Properties predicted by machine learning

When Rb5AuAs2 (space group P63/mmc) is calculated with ML-DFT (r2SCAN), the electron density-of-states effective mass is 0.22 m0.
When Cr₄Ga₅ (space group I4̄3m) is calculated with ML-DFT (r2SCAN), the largest atomic magnetic moment is 3.1 μB.
We ran ML-r²SCAN+U on AsMnO₆Pd (space group C2/c) and found that its volume per atom is 10.2 Å³ per atom.
When C₁₈H₈N₂ (space group P2₁/c) is calculated with ML-r²SCAN+rVV10 shifted to the HSE06 gap, the estimated offset of the absorption onset above the band gap is 0.05 eV.
We ran ML-DFT (r2SCAN) on PdCuIrIn (space group F-43m) and found that its absorption cross section per particle volume (C_abs/V) for a small sphere immersed in water, 400 to 700 nm is 19 μm²/μm³.
We ran ML-DFT (r2SCAN) on AuBiLi (space group F4̄3m) and found that its DOS at the Fermi level is 0.36 per eV per atom.
We ran ML-DFT (r2SCAN) on InPd₂Zn (space group P4/mmm) and found that its inverse volume compressibility is 146 GPa.
When BBrO₂Sr (space group Cmcm) (at 300 K) is calculated with ML-DFT (r2SCAN), the κ_ph is 3.2 W/m-K.
We ran ML-r²SCAN+U on CdF₈La₂ (space group C2/m) and found that its θ_D is 310 K.
When YbPdIn5 (space group P4/mmm) is calculated with ML-DFT (r2SCAN), the DOS at the Fermi level is 0.41 per eV per atom.
We ran ML-DFT (r2SCAN) on Mn₈NbSc₃ (space group R3m) and found that its plasma frequency along the direction where it is lowest is 1.4 eV.
We ran ML-r²SCAN+U on MoO₃TeTl (space group Pbcn) (at 300 K) and found that its percentage of the inverse lifetime of heat-carrying phonons due to four-phonon collisions is 19.
We ran ML-r²SCAN+rVV10 on CsCl-type LiTl(100) deposited on tetragonal dimolybdenum boride (001), lattice match 3 and found that its contact potential across the interface is -1.4 eV.
We ran ML-DFT (r2SCAN) on Ba₂Ca₉Sr (space group P4/mmm) and found that its Fermi-level DOS including spin-orbit effects is 1.2 per eV per atom.
When Ca₃N₃Rh (space group Immm) is calculated with ML-DFT (r2SCAN), the interband part of Im ε(ω) at a photon energy of 5 eV is 4.2.
When Cu₄ThZn (space group P1) is calculated with ML-DFT (r2SCAN), the CIE L* is 83.
When CsGdSeTe (space group P6₃mc) is calculated with ML-r²SCAN+rVV10, the E(next same-spin CB) − E(lowest CB) is 0.0 eV.
When BFe₅Ge₄Tc (space group Cmcm) is calculated with ML-DFT (r2SCAN), the K/μ is 1.8.
When Na₄P₂Se₆ (space group C2/m) is calculated with ML-DFT (r2SCAN), the F_vib(298 K) is -29 meV/atom.
We ran ML-DFT (r2SCAN) on LaW4Mo2N9 (space group Amm2) and found that its magnetic moment per atom is 0.00 μ_B/atom.
When Ge₆Hf₃La₅Sc₁₀ (space group Cmmm) is calculated with ML-DFT (r2SCAN), the solar absorptance of an opaque sample is 47 %.
We ran ML-DFT (r2SCAN) on NbNiMnCu (space group I-4m2) and found that its resistivity–mean free path product (ρλ) is 25 ×10⁻¹⁶ Ω m².
When Cl₆K₂NaSb (space group P2₁/c) is calculated with ML-HSE06+D3, the crystal density is 2.6 g/cm^3.
We ran ML-DFT (r2SCAN) on Pt₂Si₂Yb (space group I4/mmm) and found that its Poisson ratio is 0.38.